Surrogate-model predictions for materials that may not exist (not simulated directly):

| Formula | Symmetry | Case | Theory | Remark | Result |
|---|---|---|---|---|---|
| trilithium hexafluorogallate | P2₁/c | (011) surface plane | ML-DFT (r2SCAN) | - | ionization potential 8.82 eV |
| ZnO(10-10) [P6₃mc]/Si₂N₂O(100) [Cmc2₁] heterointerface | - | - | ML-r2SCAN+rVV10 with HSE06 band edges | - | valence band lineup (ZnO measured from Si₂N₂O) 0.23 eV |
| amorphous Si₀.₆₉Al₀.₃₁O₁.₂₃N₀.₄₁ | - | - | ML-r2SCAN with HSE06's shift | a learned potential made the glass; this method failed a lab check | predicted band gap energy by the Tauc method 5.69 eV |
| LaIrP₃ | I4mm | - | ML-DFT (r2SCAN) | without LO-TO splitting | maximum zone-center phonon frequency (no LO-TO splitting) 414 cm^-1 |
| CoHf₃S | Cmcm | - | ML-DFT (r2SCAN) | - | shear modulus of elasticity 76 GPa |
| monocalcium silicate | I4₁/a | - | ML-r2SCAN, quasi-harmonic to first order | - | mean linear thermal expansion coefficient at 300 K from r2SCAN 8.7 ppm/K |
| C₂₀H₂₂F₄Cl₂N₄O₂ | P-1 | - | ML-r2SCAN+rVV10 | - | effective mass of a hole (m*h) 9.4 mₑ |
| CrCa₂GaN | C2/m | - | ML-DFT (r2SCAN) | - | shear modulus of elasticity 43.5 GPa |